Calculated results with some random noise added

Crystal; Symmetry; Case; Functional; Remark; Result
θ-Al2O3; -; complex of N at a site normally held by O and the Mg-on-Al substitution at nearest-neighbour separation; approximate HSE06; -; binding energy (attraction positive) for Mg_Al(-1) + N_O(+2) → Mg_Al–N_O(+1) 0.84 eV
Y3Al5O12; Ia-3d; N on O moving with a neighbouring V_O carrying total charge +1, garnet; approximate r2SCAN; -; long-range migration barrier (in all three dimensions) 1.57 eV
3C-SiC; -; Ag in interstitial configuration with charge +1; approximate HSE06; -; hopping barrier for long-range diffusion (in all three dimensions) 1.07 eV
zinc-blende GaAs; -; nearest-neighbour configuration of a vacancy on the As sublattice and O on the As sublattice; approximate HSE06; "the host may rearrange around O_As–v_As(0); O_As–v_As can rearrange into a lower defect; v_As can rearrange into a lower defect"; binding energy of the neutral pair 1.39 eV
monoclinic ZrO2; -; Mg on Zr's site next to N on O's site; approximate HSE06; -; ε(0/-3) above the valence band maximum 2.62 eV
fcc Al; -; He on interstitial sites; approximate r2SCAN; -; migration barrier (in all three dimensions) 0.38 eV
baddeleyite-type HfO2; -; nearest-neighbor pair of sulfur replacing an oxygen atom and a lutetium atom occupying a hafnium site; approximate HSE06; a level of Lu_Hf–S_O may be missing; binding energy (positive if they attract) (Lu_Hf(-1) + S_O(+2) → Lu_Hf–S_O(+1)) 0.82 eV
HfSiO4; I41/amd; substitutional fluorine on the oxygen sublattice beside a fluorine atom occupying an oxygen site; approximate HSE06; "F_O–F_O(0) has rearranged away from the named sites; the host may rearrange around F_O–F_O(0); the host may rearrange around F_O–F_O(-2)"; thermodynamic charge transition level (0/-2) from the valence band 6.48 eV
α-quartz SiO2; -; substitutional nitrogen on the oxygen sublattice paired with nitrogen replacing an oxygen atom; approximate HSE06; -; ε(-1/-2) − E_V 5.41 eV
BN; -; Hf on the B site paired with a B vacancy in charge state -2, zinc-blende; approximate HSE06; -; hopping barrier for long-range diffusion (in all three dimensions) 5.77 eV
zinc-blende InP; F-43m; nearest-neighbor pair of Se in place of one P atom and P in place of one In atom; approximate HSE06; -; binding energy of the complex formed via P_In(+1) + Se_P(+1) → P_In–Se_P(+2) -0.3 eV
CaF2; Fm-3m; H interstitial carrying total charge +1, fluorite-type; approximate HSE06; -; migration barrier (in all three dimensions) 0.59 eV